Estimated by a model fitted to DFT

| crystal | functional | remark | work of separation [J/m²] |
|---|---|---|---|
| RuAl (100) on top of CaSc$_{2}$O$_{4}$ (001) | ML-predicted r2SCAN+rVV10 | this method failed a lab check: work of separation | 1.99 |
| Fm-3m HoS(100) on P6/mmm LaCu2(10-11) | ML-predicted r2SCAN+rVV10 | - | 1.46 |